Machine-learning estimates, not calculations

ML-DFT-HSE06 predicts that the Cl-F pair (Cl_O–F_O) in Cu2O (copper(I) oxide) (space group Pn-3m) has a pair binding energy (Cl_O^{+1} + F_O^{-1} → (Cl_O-F_O)^{0}, positive if bound) of 0.6 eV.